crystal; symmetry; theory; estimated band gap [eV]
Lu1 O4 Y1; Ima2; ML-r²SCAN+D4; 4.09
Zr15TeO32; I-42m; ML-HSE06 hybrid DFT; 4.02